Output of a DFT surrogate for possibly hypothetical materials (not simulated directly)

Formula, Symmetry, Method, Enthalpy of formation [eV atom⁻¹]
Hg8Cd3VTe12, P1, ML-HSE06+D3, -0.24
Sc5TiGa6, C2/m, ML-DFT-r2SCAN, -0.60
LiGaOS, Cmc2_1, ML-r2SCAN+rVV10, -1.70
ZrTaSi, Pnma, ML-DFT-r2SCAN, -0.76
Cs2KInCl6, Fm-3m, ML-r2SCAN+rVV10, -2.07
Cu3CdSi4O12, P1, ML-r2SCAN+U, -2.22
Mg4P2O, I4/mmm, ML-DFT-r2SCAN, -1.35
SbCuP2Te6, R-3, ML-r2SCAN+rVV10, 0.04
Sr2ZnGe4Ir4Pt4, C2/m, ML-DFT-r2SCAN, -0.62
YInSe3, Cmc2_1, ML-HSE06+D3, -1.36
Ba2Cu2ThSe5, C2/m, ML-DFT-HSE06, -1.68
Ti2CoIr9, P4/mmm, ML-DFT-r2SCAN, -0.48